These calculated values have been blurred a little, so none is exact

| crystal | system | functional | remark | E_bind (positive means attraction) for (C(Ga)–V(N))^{+1} formed from C(Ga)^{+1} + V(N)^{0} [eV] |
|---|---|---|---|---|
| GaN (gallium nitride) | C(Ga)-V(N) associate | approximate hybrid DFT (HSE06) | C_Ga–v_N can rearrange into a lower defect | 1.35 |